Estimates, from a fitted model

# ML-estimated fundamental gap [electronvolts]; ML-estimated static relative permittivity; ML-estimated high-frequency dielectric constant; ML-estimated thermal conductivity [W/(m K)]
Ba2IrNdO6, 0.73 19.7 6.1 2.2
trigonal Ag2NiS2 (P-3m1), 0.60 18.9 10 3.5
Bi4Ge0.4Si2.6O12, 4.33 16.9 4.1 2.5
RbGaSe2, 2.71 8.3 4.5 1.5
Fe2O9W1.6S0.4, 2.21 17.5 4.6 3.3
HfPd2Se6, 0.81 17.6 13 3.3
K1.8Na0.2TiSi3O9, 4.12 9.5 2.9 2.3
(NH4)2ZnCl4 (P4/mmm), 5.69 6.0 2.7 1.2
B2Ca3O4, 4.21 10.7 3.6 6.6
MnBr1.98Cl0.02, 5.03 6.5 3.7 2.0
Au2O6Sr, 2.14 7.9 4.5 3.2
Br7Fe2K, 2.13 6.8 4.0 1.1
tetragonal Ca1.94Ni0.06CoSi2O7 (P-42_1m), 4.40 11.2 2.8 2.3
monoclinic IrLiO6Y2 (P2_1/c), 0.63 18.5 6.4 3.2
Br6GeK2, 2.48 7.9 3.5 0.61
In1.89Zn0.11O3, 3.60 11.8 4.0 7.6
La1.1Bi0.9S3, 1.03 45.7 10 0.69
Ca3TaCoS7, 1.38 16.1 6.2 0.9
H5PbCa2SN6Cl, 2.69 11.3 4.0 1.2
Ti3La0.6Bi3.4O12, 3.58 153 6.2 1.1
AsRbSe3, 1.74 10.3 5.7 0.8
BiRb5S12Ta4, 1.27 27.4 6.4 0.58
Fe0.96Ni0.04GeO3, 2.58 9.8 3.6 4.4
Cu1.71Ag0.09S, 1.95 13.2 9 0.8